{"formula": "tetragonal Pt9Hf2Tb", "sg": "P4/mmm", "case": "neutral platinum vacancy, Pt-rich conditions", "xc": "ML-r²SCAN", "formation enthalpy [eV]": 1.63}
{"formula": "monoclinic Sn6Ag6Te3O10", "sg": "P2/c", "xc": "ML-r²SCAN+rVV10", "predicted Eg [eV]": 0.00}